Q: What does ML-r2SCAN+rVV10 give for monoclinic NaGeAsO5 [P21/c]?
A: The bulk modulus B0 is 119 GPa.

Q: What does ML-r²SCAN give for the (211) surface of Mg3SrTi4O12 [I4mm]?
A: The surface energy is 1.3 J m-2.

Task: estimate the ML model of a learned potential result for Ge0.25Se0.25As0.22Te0.19Ga0.09 glass.
Answer: mass density ρm 4.9 g/cm^3

Q: What does ML-r2SCAN+rVV10 with HSE06 band edges give for P63/mcm Ta5N6(0001) on R-3 CaMgC2O6(10-14) (remark: this method failed a lab check)?
A: The electron barrier height is 1.9 eV.

Q: What does ML-r2SCAN+rVV10 with HSE06 band edges give for hexagonal LaGa2(0001) on monoclinic SrBiO3(10-1) (remark: this method failed a lab check)?
A: The electron barrier height is -0.2 eV.

Task: estimate the ML-r2SCAN with hybrid band edges result for the a-B0.7La0.3O1.09N0.27/1L-WSe2 interface (remark: a learned potential made the glass; this method failed a lab check).
Answer: conduction-band offset ΔEc (B0.7La0.3O1.09N0.27 relative to WSe2) 2.4 eV

Task: estimate the ML-DD-RSH-CAM result for a missing Zr atom (v_Zr) in monoclinic SnPt2Zr2Si [Pm] (remark: further charges may be stable).
Answer: (0/-) thermodynamic transition level above the valence band edge 0.5 eV

Task: estimate the ML-r²SCAN result for a (100) slab of tetragonal AgZn2P2O8 [I4cm] (from the bulk band edges).
Answer: ionization energy 7.5 eV

Task: estimate the ML-HSE06 with spin–orbit coupling result for GaP0.9375Sb0.0625/In0.25Al0.6875Ga0.0625P on Al0.125Ga0.875P(110) (remark: this method failed a lab check).
Answer: CBO (In0.25Al0.6875Ga0.0625P − GaP0.9375Sb0.0625) -0.5 eV

Q: What does ML-r2SCAN with hybrid band edges give for the a-Ga0.8Zr0.2O1.6/GaSb interface (remark: a learned potential made the glass; this method failed a lab check)?
A: The conduction-band offset ΔEc (Ga0.8Zr0.2O1.6 relative to GaSb) is 0.6 eV.

Q: What does ML-r²SCAN give for Ti3Cu4 on top of GaN(0001)?
A: The interface energy per unit area is -0.3 J m-2.

Q: What does ML-r²SCAN give for rhombohedral cadmium metasilicate [R-3]?
A: The electronic contribution to the dielectric constant from r2SCAN is 3.7.

Q: What does ML-HSE06 give for rhombohedral SbRu9 [R-3]?
A: The estimated energy band gap is 0.0 eV.

Task: estimate the ML-r2SCAN+rVV10 with HSE06 band edges result for Pnma GeS(001) on I4/mmm Sr3Ti2O7(001).
Answer: VBO (GeS − Sr3Ti2O7) 1.7 eV

Q: What does ML-r²SCAN give for In8W7Se15S7 [P-3]?
A: The bulk modulus B0 is 26 GPa.

Task: estimate the ML-r2SCAN+rVV10 result for the (011) surface of Fr2PtSe2 [Immm].
Answer: ionization energy 2.7 eV

Q: What does ML-r2SCAN, quasi-harmonic to first order give for Y4Mn4Ga6Mo8C7 [R3]?
A: The αV/3 at 300 K (r2SCAN) is 8 ppm/°C.

Task: estimate the ML-r²SCAN result for a (001) slab of tetragonal MoLi6N4 [P42/nmc].
Answer: surface energy 1.0 J m-2

Task: estimate the ML-r2SCAN+rVV10 result for Mo(110) deposited on TiSi2(111) (C49 structure) (remark: this method failed a lab check).
Answer: interfacial cleavage energy 4.2 J m-2

Q: What does ML-r²SCAN give for orthorhombic RhMn3As2 [Pmc21]?
A: The E_f is -0.5 eV per atom.

Task: estimate the ML-r²SCAN result for Li2Ca2Si2SeS2 [P1].
Answer: G 33 GPa

Task: estimate the ML-r2SCAN+rVV10 result for monoclinic SnAgF3 [P21/c].
Answer: estimated energy band gap 2.7 eV

Task: estimate the ML-r2SCAN with HSE06's shift result for amorphous Al61Ge26Si13 oxide (remark: a learned potential made the glass; this method failed a lab check).
Answer: estimated optical band gap (Tauc) 4.9 eV

Q: What does ML-r²SCAN give for cubic RuRbFr2F6 [Fm-3m]?
A: The total (electronic + ionic) dielectric constant is 7.